Mo17FeGe36 (P4/mmm, no. 123) by ML-HSE06 -> estimated electronic band gap 0.00 eV
BeO(10-10) grown on Si(111) by ML-r²SCAN+rVV10 (remark: this method failed a lab check) -> work of separation 1.04 J m-2
monolayer phosphorene on HfSiS by ML-r²SCAN+rVV10 -> W_ad (unrelaxed) 0.31 J m-2
PbHfO3/AgNbO3 heterojunction on a (001) BaZr0.75Ti0.25O3 substrate by an ML model of a dielectric-dependent hybrid+SOC (remark: this method failed a lab check) -> valence band offset (PbHfO3 relative to AgNbO3) -0.01 eV
I41/amd ZrSiO4(100) on C2221 Y3TaO7(110) by ML-r²SCAN+rVV10 with HSE06 band edges -> valence band offset (ZrSiO4 relative to Y3TaO7) -0.96 eV
Sc2Ga10Ni4Au (Fmmm, no. 69) by ML-r2SCAN -> intraband plasma frequency 3.95 eV
C2TiN4 (Pnma) by ML-G0W0 with spin-orbit coupling -> estimated electronic band gap 2.60 eV
amorphous Si0.9Ba0.1O1.9 on monolayer WSe2 by ML-r²SCAN with hybrid band edges (remark: a learned potential made the glass; this method failed a lab check) -> conduction band offset (Si0.9Ba0.1O1.9 relative to WSe2) 2.05 eV